Estimated by a model fitted to DFT

estimated HSE06 predicts that the vanadium interstitial paired with N incorporated on the O sublattice in baddeleyite-type HfO<sub>2</sub> (remark: shallow levels aren't counted) has a transition level below conduction band (+2/+1) of 2.66 eV.

ML-HSE06 predicts that a complex of magnesium substituting for silicon and an extra, interstitial nitrogen atom in α-quartz SiO2 (remark: shallow levels aren't counted) has a location of ε(+2/+1) above the valence band edge of 0.56 eV.

estimated r2SCAN predicts that interstitial Te [+2] in GaN (wurtzite) has an energy barrier for diffusion (excluding formation) of 1.19 eV.

ML-predicted HSE06 gives B on C's site next to Se on Si's site in 4H-SiC [P63mc] (remark: shallow levels aren't counted) a transition level above valence band (0/-1) of 2.79 eV.

ML-predicted r2SCAN gives Pt on interstitial sites with charge +2 in CdTe (zinc-blende) a migration energy of 0.81 eV.

surrogate r2SCAN predicts that Mn in interstitial configuration, q = +2 in Al2O3 [R-3c] (corundum) has a migration enthalpy of 3.3 eV.

ML-predicted HSE06 gives Mo at an interstitial site and Na occupying one Mo site side by side in 2H-MoS2 [P63/mmc] (remark: shallow levels aren't counted) an energy of the +1/0 transition above the valence band top of 0.18 eV.

estimated r2SCAN predicts that mobile interstitial K carrying total charge +1 in InP [F-43m] (zinc-blende) has a kinetic barrier to long-range diffusion of 1.21 eV.

estimated HSE06 gives a single K interstitial with S occupying one O site as its nearest neighbour in β-Ga2O3 an energy lowering upon pairing, S_O(0) + K_i(+1) → S_O–K_i(+1) of 0.02 eV.

estimated HSE06 predicts that a complex of oxygen on the nitrogen site and an extra, interstitial nickel atom in c-BN has a neutral-state association energy of 1.82 eV.

ML-estimated HSE06 gives interstitial Be next to interstitial F in diamond (remark: shallow levels aren't counted) a 0/-1 charge-state transition energy above the VBM of 4.61 eV.

surrogate HSE06 gives Ta at a site normally held by Ca next to the As-on-F substitution in α-CaF2 a binding energy (positive if they attract) (As_F(-1) + Ta_Ca(+1) → As_F–Ta_Ca(0)) of 2.88 eV.

ML-estimated HSE06 gives the nearest-neighbour pair of interstitial Na and Cl substituting for Sb in zinc-blende GaSb a binding energy associated with Cl_Sb(0) + Na_i(+1) → Cl_Sb–Na_i(+1) of 0.35 eV.

estimated r2SCAN gives interstitial Re diffusion in TiO2 [P42/mnm] (rutile, charge +1) a hopping barrier for long-range diffusion of 2 eV.

ML-predicted HSE06 predicts that Ag(i)^0 in BAs [F-43m] (zinc-blende) has a migration barrier of 1.1 eV.

ML-HSE06 gives a complex of a C atom occupying an O site and a Be interstitial in Si2N2O [Cmc21] (remark: shallow levels aren't counted) a ε(+2/+1) above the valence band maximum of 0.5 eV.

ML-estimated r2SCAN gives vacancy-mediated Pt_N (V_N partner) in TaN [P-6m2] (WC-type) a diffusion barrier of 5.01 eV.

surrogate r2SCAN predicts that the +2 state of Cr_i in Si (diamond-cubic) has a migration energy of 0.78 eV.

surrogate HSE06 gives the nearest-neighbour configuration of the V_Zr defect and substitutional Mn on the Zr site in HfZrO4 [Pc] (an ordered alloy) a binding energy (positive if they attract) (Fermi level at the conduction band's bottom) of -1.51 eV.

surrogate HSE06 gives a complex of a Mg_W substitution and a Na atom occupying a W site in bulk 2H-WSe2 (remark: shallow levels aren't counted) a -1/-2 level relative to the VBM of 0.99 eV.

estimated HSE06 gives the Hf_In-Cu_i complex in bixbyite In2O3 [Ia-3] a binding energy (positive if they attract) (between neutral defects) of -0.25 eV.

estimated HSE06 predicts that Ge on Zn's site next to interstitial F in wurtzite ZnO [P63mc] has a binding energy with pair and constituents neutral of 2.82 eV.

surrogate HSE06 gives the interstitial Al atom in the -1 charge state in HfSiO4 [I41/amd] (zircon-type) an energy barrier for diffusion (excluding formation) of 1.06 eV.

ML-estimated HSE06 predicts that a Ti_Si substitution beside Ca replacing a Si atom in zircon-type ZrSiO4 has a binding energy with pair and constituents neutral of 0.43 eV.